Formula; Symmetry; Functional; ρ0λ product [×10⁻¹⁶ Ω m²]
Ba-Sr-Ag compound Ba2Sr2Ag3; C2/m; ML-r²SCAN; 31.6
La2Ir2Ge; C2/c; ML-r²SCAN; 26.9
Sr-Al-Rh compound SrAlRh; Pnma; ML-r²SCAN; 19.7
GeMnPt2; P4/mmm; ML-r²SCAN; 16.3
Ag-Pd-Ga compound Ag3PdGa3; P6_3/m; ML-r²SCAN; 14.0
magnesium zinc silicide (Mg2Zn3Si4); Cmce; ML-r²SCAN; 18.4
PdGaVAl2Sc2; P312; ML-r²SCAN; 32.7
yttrium rhodium magnesium phosphide (Y2RhMg3P4); P-4m2; ML-r²SCAN; 28.8